1. C18H26F12HgI2P2S2 (space group P-1): ML-HSE06 hybrid DFT estimated band gap 3.73 eV
2. a-GeAsTeS (atomic ratio Ge:As:Te:S = 6:19:64:11): ML-r2SCAN+rVV10 (remark: a learned potential made the glass) dens. 5.19 g/cm³
3. a-GeSe9: ML-r2SCAN+rVV10 (remark: a learned potential made the glass) dens. 4.18 g/cm³
4. TlBaVO4 (space group Pnma): ML-HSE06 hybrid DFT electronic part of the relative permittivity (ε_el) 3.89
5. Y2Ga3 (space group C2): ML-r2SCAN meta-GGA plasma frequency 2.78 eV
6. SrZnO2(001) [Pnma] with a LaSn3(110) [Pm-3m] overlayer: ML-r2SCAN+rVV10 with HSE06 band edges (remark: this method failed a lab check) n-SBH 0.46 eV
7. VTeS (space group R-3m): ML-r2SCAN+rVV10 shear modulus μ 18.9 GPa
8. SrLa2P2N6 (space group P-1), (10-1)-oriented surface: ML-r2SCAN meta-GGA surface energy per unit area 0.97 J/m²